Surrogate-model predictions

We ran ML-predicted r²SCAN+rVV10 on Au(111) on W-ended W2B(001) (CuAl2 structure) (remark: this method has passed no lab check, and failed one on pairs that react) and found that its work of separation is 3.94 J/m².
When the TaSi2(10-10)/CuTe(001) interface is calculated with ML-predicted r²SCAN+rVV10, the work of separation is 1.2 J/m².
When Cr(110) bonded to KBr(001) is calculated with ML-predicted r²SCAN+rVV10 (remark: this method failed a lab check: a work of adhesion's change between two substrates), the work of separation is 0.33 J/m².
When the CuInSe2(101)/CdBr2(0001) interface is calculated with ML-predicted r²SCAN+rVV10, the work of separation is 0.15 J/m².
When the VNi3(001)/AlB2(10-12) interface is calculated with ML-predicted r²SCAN+rVV10, the work of separation is 4.25 J/m².
When the PdGa(110)/TiN(100) interface is calculated with ML-predicted r²SCAN+rVV10, the work of separation is 1.59 J/m².
When the PtSi(101)/Hf5Al3N(10-10) interface is calculated with ML-predicted r²SCAN+rVV10, the work of separation is 3.43 J/m².
When the In(110)/Fe3Al2Si3(001) interface is calculated with ML-predicted r²SCAN+rVV10 (remark: this method failed a lab check: work of separation), the work of separation is 2.38 J/m².
When Fm-3m BaF2(111) on R-3m BaTiF6(10-10) is calculated with ML-predicted r²SCAN+rVV10, the work of separation is 0.34 J/m².
When I4/mmm Pt2Si(100) on R-3m RbSmO2(10-11) is calculated with ML-predicted r²SCAN+rVV10 (remark: this method failed a lab check: work of separation), the work of separation is 0.64 J/m².
When the Sb2S3(100)/CdP2(100) interface is calculated with ML-predicted r²SCAN+rVV10, the work of separation is 0.35 J/m².
We ran ML-predicted r²SCAN+rVV10 on CoAl(110) bonded to SrMoO4(001) (remark: this method failed a lab check: a work of adhesion's change between two substrates) and found that its work of separation is 0.76 J/m².